Estimated by a model fitted to DFT

When La in interstitial configuration, q = +3 in ZrSiO4 (I41/amd) (zircon-type) is calculated with estimated HSE06, the energy barrier for diffusion (excluding formation) is 1.62 eV. When As replacing a Hf atom next to F substituting for O in monoclinic HfO2 is calculated with estimated HSE06, the binding energy for As_Hf(+1) + F_O(+1) → As_Hf–F_O(+2) is 0.02 eV. We ran ML-HSE06 on Mg atom at an interstitial site in charge state 0 in Si (diamond-cubic) and found that its migration enthalpy is 1.22 eV. When the nearest-neighbour configuration of the Ni interstitial and F on the O sublattice in α-Al2O3 is calculated with surrogate HSE06, the binding energy for F_O(+1) + Ni_i(0) → F_O–Ni_i(+1) is 0.39 eV. We ran ML-estimated HSE06 on the nearest-neighbour configuration of Ba occupying one Ge site and Sb on the Ge sublattice in tetragonal GeO2 and found that its binding energy of the complex formed via Ba_Ge(-2) + Sb_Ge(+1) → Ba_Ge–Sb_Ge(-1) is 0.79 eV. When Ti on Al's site next to interstitial Fe in rhombohedral perovskite LaAlO3 is calculated with ML-HSE06 (remark: shallow levels aren't counted), the location of ε(+1/0) above the valence band edge is 4.07 eV. When Ni(i) with charge +3 in Cu2O (Pn-3m) (cuprite) is calculated with surrogate HSE06, the migration barrier is 0.71 eV. When Ga replacing a Sn atom paired with substitutional Mo on the Sn sublattice in rutile SnO2 is calculated with surrogate HSE06, the binding energy (positive if they attract) (Ga_Sn(-1) + Mo_Sn(+1) → Ga_Sn–Mo_Sn(0)) is 0.59 eV. We ran estimated r2SCAN on Sn substituting Si and migrating via a Si vacancy [+2] in SiC (F-43m) (3C) and found that its migration barrier is 7.27 eV. We ran ML-predicted r2SCAN on Si_int [+2] in In2O3 (bixbyite) and found that its energy barrier for diffusion (excluding formation) is 1.54 eV. We ran surrogate r2SCAN on Mo_Ta + V_Ta complex in TaC (Fm-3m) (rock-salt) and found that its migration barrier is 4.99 eV. We ran ML-predicted HSE06 on the P_Hf-Y_Hf complex in HfZrO4 (Pc) (an ordered alloy) and found that its binding energy with the Fermi level at the host's own trapped hole's level is 0.39 eV. When As on the O sublattice and Re on the Zr sublattice side by side in monoclinic ZrO2 is calculated with surrogate HSE06, the association energy for As_O(0) + Re_Zr(+2) → As_O–Re_Zr(+2) is 1.57 eV. We ran estimated HSE06 on B on Zn's site next to interstitial Ni in wurtzite ZnO (remark: shallow levels aren't counted) and found that its location of ε(+2/+1) above the valence band edge is 1.65 eV. We ran ML-r2SCAN on interstitial Hf atoms with charge +1 in bulk 2H-WS2 and found that its rate-limiting migration barrier is 1.64 eV. We ran ML-HSE06 on C in place of one N atom paired with a P_N substitution in hexagonal BN and found that its binding energy at E_F = the valence band's top is 1.14 eV. When substitutional Ag on the C site immediately neighbouring one Ge atom in place of a host C atom in diamond is calculated with surrogate HSE06, the binding energy (attraction positive) for Ag_C(-3) + Ge_C(0) → Ag_C–Ge_C(-3) is -1.25 eV. We ran ML-predicted HSE06 on Cu in place of one Ti atom paired with a W atom occupying a Ti site in anatase TiO2 (I41/amd) and found that its reaction energy gain for Cu_Ti(+1) + W_Ti(+2) → Cu_Ti–W_Ti(+3) is 0.11 eV. When a Cl_i interstitial next to interstitial Mn in wurtzite GaN is calculated with ML-estimated HSE06 (remark: shallow levels aren't counted), the transition level above valence band (+4/+3) is 0.09 eV. When a complex of zinc on the aluminum site and a nitrogen atom at an interstitial site in wurtzite AlN is calculated with estimated HSE06, the energy gain upon Zn_Al(-1) + N_i(0) → Zn_Al–N_i(-1) is 0.32 eV. We ran surrogate HSE06 on the Nb-on-Mo substitution immediately neighbouring Sr substituting for Mo in 2H-MoS2 (remark: shallow levels aren't counted) and found that its -2/-3 charge-state transition energy above the VBM is 1.23 eV. When S migration by the interstitial mechanism in Si2N2O (Cmc21) (orthorhombic, charge +2) is calculated with ML-HSE06, the energy barrier for diffusion (excluding formation) is 1.01 eV. We ran ML-HSE06 on the 1NN complex of I substituting for Te with W occupying one Cd site in sphalerite-type CdTe and found that its binding energy with the Fermi level at the conduction band's bottom is 0.34 eV. When S interstitial in the 0 charge state in HfSiO4 (I41/amd) (zircon-type) is calculated with estimated r2SCAN, the kinetic barrier to long-range diffusion is 0.55 eV. We ran ML-estimated r2SCAN on the F interstitial in Ag (fcc) and found that its long-range migration barrier is 0.33 eV. When the C_S-C_i pair in zinc-blende ZnS (F-43m) is calculated with ML-HSE06, the binding energy (positive if they attract) (between neutral defects) is 4.07 eV. We ran ML-HSE06 on the first-neighbour pair formed by Al occupying one Ga site and Ca substituting for Ga in InGaZnO4 (P2/m) (an ordered alloy) (remark: shallow levels aren't counted) and found that its transition level for +1/0 relative to the VBM is 0.19 eV. We ran surrogate HSE06 on a nearest-neighbor pair of interstitial F and Cd replacing a Si atom in α-quartz SiO2 and found that its Fermi-level-dependent binding energy at the valence band's top is 0.58 eV. We ran ML-HSE06 on F on O's site next to interstitial Na in B1 MgO (remark: shallow levels aren't counted) and found that its E(+2/0) − E_VBM is 6.13 eV. When the 1NN complex of the Fe_i defect with the In-on-W substitution in bulk 2H-WSe2 is calculated with ML-estimated HSE06, the fixed-charge binding energy for In_W(-1) + Fe_i(+2) → In_W–Fe_i(+1) is 1.08 eV. When a Hf atom occupying a Ga lattice site paired with the vanadium interstitial in monoclinic gallia is calculated with ML-estimated DFT-HSE06, the E_bind for Hf_Ga• + vanadium_i•• -> (Hf_Ga-vanadium_i)••• (positive = bound) is -0.84 eV. When a single Be atom replacing B immediately neighbouring the K_B substitutional defect in cubic BAs (F-43m) is calculated with ML-HSE06 (remark: shallow levels aren't counted), the (-1/-2) level measured from the valence band maximum is 1.4 eV.